ML-r²SCAN gives the (100) facet of Ta4Al3Ge3Rh2 (No. 115) a surface energy σ of 1.91 J m-2.
ML-r²SCAN gives Pb7Zr3O20 (No. 15) (remark: without LO-TO splitting) a highest-frequency Γ mode without LO–TO splitting of 694 cm⁻¹.
ML-r2SCAN+rVV10 gives K2MgS2 (No. 72) an effective mass (holes) of 2.64 m_0.
an ML model of the study of a defect (r2SCAN+rVV10, against HSE06's band edges) gives interstitial Mg in ZnAl2S4 (Cmc21) (remark: further charges may be stable) a defect formation energy (DFE) with EF at the center of the band gap, under defect-favoring growth conditions of 1.05 eV.